{"compound": "CdP2", "space_group": "P43212", "system": "C on P's site", "method": "ML-HSE06", "remark": "further charges may be stable", "charge-state transition level (0/+) referenced to the VBM [eV]": 0.38}
{"compound": "Hf2P4S13", "space_group": "P-1, triclinic", "system": "(001) face", "method": "ML-r2SCAN+rVV10", "surface energy γ [J m⁻²]": 0.13}